SnVO3F [Pca21] / ML-r2SCAN+rVV10 / m*_DOS (electrons): 6.5 m0
Cd(ClO3)(OH) [Pnma] / ML-HSE06 hybrid DFT / α_e: 7.5 Å³ per formula unit
BaMgO2Br [Cmcm] / ML-r2SCAN shifted to the HSE06 gap / RI at 589 nm (along c): 1.79
ZrTaSn3Ir2Rh2 [I4/mmm] / ML-r2SCAN meta-GGA / ε_2 at 0.75 eV excluding the intraband (Drude) term: 22.7